Learned estimates of DFT results for real and hypothetical materials:

We ran ML-r²SCAN on Zr3Hg (space group Pm-3n) and found that its room-temperature resistivity is 30 μΩ-cm.
We ran ML-r²SCAN on tetragonal Sc2RhN (space group P4/mmm, tetragonal) and found that its room-temperature resistivity is 11 μΩ-cm.
When tetragonal Y2PdAu3Ge4 (space group P4/mmm, tetragonal) is calculated with ML-r²SCAN, the room-temperature resistivity is 36 μΩ-cm.
When cubic ZrTa2Se4 (space group Im-3m, cubic) is calculated with ML-GGA-PBEsol, the room-temperature resistivity is 103 μΩ-cm.
When rhombohedral Ti2PdC (space group R-3m, rhombohedral) is calculated with ML-r²SCAN, the room-temperature resistivity is 35 μΩ-cm.
We ran ML-r²SCAN on Ti3Ta2B6 (space group Cmmm) and found that its room-temperature resistivity is 12 μΩ-cm.
When monoclinic Mg15In2SiNi6Ag6 (space group Cm, monoclinic) is calculated with ML-r²SCAN, the room-temperature resistivity is 13 μΩ-cm.
We ran ML-PBEsol+SOC on trigonal Ba3Zn6Ni3Ge9Au2 (space group P-31c, trigonal) and found that its room-temperature resistivity is 40 μΩ-cm.
When orthorhombic FeSbAs2 (space group Pmn2_1, orthorhombic) is calculated with ML-r²SCAN, the room-temperature resistivity is 61 μΩ-cm.
We ran ML-r²SCAN on cubic SrCoZn3 (space group Pm-3m, cubic) and found that its room-temperature resistivity is 30 μΩ-cm.
We ran ML-r²SCAN on rhombohedral MgTaC2 (space group R-3m, rhombohedral) and found that its room-temperature resistivity is 22 μΩ-cm.
When triclinic Ti3AgGeSb2Pt12Au (space group P1, triclinic) is calculated with ML-r²SCAN, the room-temperature resistivity is 51 μΩ-cm.
When Y3TlB (space group Pm-3m) is calculated with ML-r²SCAN, the room-temperature resistivity is 128 μΩ-cm.
When orthorhombic IrCu5Zn3 (space group Imm2, orthorhombic) is calculated with ML-r²SCAN, the room-temperature resistivity is 11 μΩ-cm.
We ran ML-r²SCAN on tetragonal ZnCd4Ni2Rh6C4 (space group P4mm, tetragonal) and found that its room-temperature resistivity is 21 μΩ-cm.
We ran ML-r²SCAN on orthorhombic Ta3CrTc3 (space group Cmmm, orthorhombic) and found that its room-temperature resistivity is 8 μΩ-cm.